According to ML-r²SCAN+rVV10, a film of Re (0001) on cubic perovskite-structured KTaO$_3$ (110) (remark: this method failed a lab check) has a work of interfacial separation per unit area of 1.3 J/m^2. According to ML-r²SCAN+rVV10, CuGa5Se3 (Fmmm) has a formation energy of -0.3 eV per atom. According to ML-r²SCAN+rVV10, a film of Pt (001) on rock salt-structured KBr (001) (remark: this method failed a lab check) has a work of interfacial separation per unit area of 0.6 J/m^2. According to ML-r²SCAN, NiBe$_3$Zr$_{11}$P$_7$ (Pm) has an estimated band gap of 0.0 eV. At the ML-r²SCAN level, the Ga$_3$Pt/a-HfO$_2$ interface (remark: a learned potential made the glass; this method failed a lab check) shows an effective work function (EWF) of 3.9 eV. According to ML-r²SCAN, the InTa/a-SiO$_2$ interface (remark: a learned potential made the glass) has a W$_{sep}$ (unrelaxed) of 0.1 J/m^2. According to an ML model of a dielectric-dependent hybrid + spin-orbit coupling, β-Al0.75In0.5Ga0.75O3/β-Al0.25Ga1.75O3 on β-Al0.75Ga1.25O3(010) (remark: this method failed a lab check) has a VBM of β-Al$_{0.75}$In$_{0.5}$Ga$_{0.75}$O$_3$ relative to β-Al$_{0.25}$Ga$_{1.75}$O$_3$ of 0.1 eV. At the ML-r²SCAN+rVV10 level, amorphous Si40P36Al24 oxide (remark: a learned potential made the glass) shows a Young's modulus of 63 GPa.